Estimates from a network trained on simulations.

ML-DFT-r2SCAN predicts that BeHf6P4 (No. 91) has a predicted band-gap energy of 0.0 eV.

ML-DFT-r2SCAN gives Sc6Zn5 (No. 139) a predicted band-gap energy of 0.0 eV.

ML-DFT-r2SCAN predicts that CuB2O4 (Pc) has a predicted band-gap energy of 1.2 eV.

ML-DFT-r2SCAN gives Hf6InPAu (No. 11) a predicted band-gap energy of 0.0 eV.